the a-Zn0.9Ti0.1O1.1/4H-SiC interface was studied in ML-r2SCAN with hybrid band edges (remark: a learned potential made the glass; this method failed a lab check), where its electron tunneling barrier equals -1.60 eV.